Li7O3 in P63/mmc by ML-r²SCAN => predicted band gap 0.00 eV
CeEr3Ti2Mn3O18 in R-3m by ML-r2SCAN+U and HSE06 => static dielectric constant 43.6
CuPd (110)/TiO2-terminated cubic perovskite-structured BaTiO3 (001) interface by ML-r2SCAN+rVV10 with HSE06 band edges => electron barrier 0.25 eV
AgOs deposited on a-ZrO2 by ML-r²SCAN (remark: a learned potential made the glass) => unrelaxed work of separation 0.66 J/m²
KNH2 (101) in Fddd, from the bulk band edges by ML-r²SCAN => ionization potential 3.55 eV
Li2HgGeSe4 (100) in I-4 by ML-r²SCAN => ionization potential 6.00 eV
CsH3AsO3F in P2_1/c by ML-HSE => electronic permittivity 2.28
Ta9Mn4Nb2Ir45 in P4/mmm by ML-r²SCAN => bulk modulus 325 GPa